Neither calculated nor measured, every value below is a machine-learned model's estimate of what the named method would find. Some random noise has been added.

The short answer is that the ML-estimated HSE06 hybrid DFT binding energy (positive if they attract) (between neutral defects) for the Cu_Zn-Si_Zn complex in wurtzite OZn is 2.54 eV.
ML-estimated HSE06 hybrid DFT | the complex formed by interstitial N and the S self-interstitial in tungstenite (tungsten disulfide) (P63/mmc, no. 194) | association energy for neutral defects (positive = bound) | 0.87 eV
Entry for the bismuth-antimony pair (Bi_N–Sb_N) in h-boron nitride: ML-estimated HSE06 hybrid DFT binding energy (positive if they attract) (between neutral defects) = 1.5 eV.
Method: ML-estimated HSE06 hybrid DFT; property: defect binding energy (pair and separate parts all uncharged, positive means bound); structure: a single In atom replacing Mo and an added Cu atom on top of the layer in adjacent positions in the 1L-MoS₂ lattice; value: 2.04 eV.
ML-estimated HSE06 hybrid DFT predicts the binding energy (positive if they attract) (between neutral defects) for N on As's site next to S on As's site in zinc-blende AlAs (F-43m) to be 0.7 eV.
[ML-estimated HSE06 hybrid DFT] The pairing energy (isolated neutral defects minus neutral pair, positive if bound) for the V_W defect adjacent to Mo at a site normally held by W in 1L-WS₂ is about 0.18 eV.
ML-estimated HSE06 hybrid DFT predicts the pair binding energy for neutral pair from neutral constituents (isolated defects minus complex) for a pair made of sodium replacing titanium and yttrium replacing titanium in rutile titanium dioxide to be about -1.4 eV.
In the case of Bi on S's site next to Te on S's site in zinc-blende ZnS (F-43m), the binding energy (positive if they attract) (between neutral defects) from ML-estimated HSE06 hybrid DFT is 0.18 eV.
The ML-estimated HSE06 hybrid DFT result for the E_bind (positive if bound) for neutral defects of the (Co_i–Fe_i) defect complex in hafnon (hafnium(IV) silicate) is about 0.09 eV.
In this work, the pairing energy (positive means attraction) for neutral pair from neutral constituents for a ruthenium atom occupying an indium lattice site paired with a silicon atom occupying an indium lattice site in zinc-blende InP at the ML-estimated HSE06 hybrid DFT level is about 0.28 eV.
The defect-pair binding energy obtained with ML-estimated HSE06 hybrid DFT for a single Nb adatom in the first coordination shell of one Si atom in place of a host Te atom in 1L-MoTe₂ (remark: all defects neutral) is 0.6 eV.
For Mn_Hf-Na_i in monoclinic HfO2 (P2_1/c), the ML-estimated HSE06 hybrid DFT binding energy (positive if they attract) (between neutral defects) is 5.14 eV.
ML-estimated HSE06 hybrid DFT predicts the association energy (neutral defects, isolated defects minus complex) for the (As$_{\mathrm{Si}}$ + Va$_{\mathrm{N}}$) complex in sinoite (disilicon dinitride oxide) to be about 5.24 eV.
The binding energy (positive if they attract) (between neutral defects) for an arsenic–iron defect pair (As_Si–Fe_i) in alpha-quartz SiO2, according to ML-estimated HSE06 hybrid DFT, is about 2.3 eV.
The table lists the ML-estimated HSE06 hybrid DFT binding energy for neutral defects (positive = bound) for Zr incorporated on the B sublattice adjacent to the Cu interstitial (Zr_{B}–Cuᵢ) in cubic AsB (F4̄3m) as 1.5 eV.
Result for the complex formed by a Sb-on-O substitution and a native Ti interstitial (Sb(O)–Ti(i)) in tetragonal TiSrO3 (I4/mcm), ML-estimated HSE06 hybrid DFT level, binding energy (positive if they attract) (between neutral defects): 3.34 eV.
Next is As on O's site next to Co on Sc's site in cubic Sc2O3 (Ia-3), where ML-estimated HSE06 hybrid DFT puts the association energy (energy cost of separating the pair) for neutral defects at 1.79 eV.
Applied to the V_Zn–N_O pair in monoclinic IGZO (P2/m, ordered mixed crystal), ML-estimated HSE06 hybrid DFT gives the binding energy Eb (positive if bound) for neutral pair from neutral constituents as 0.3 eV.
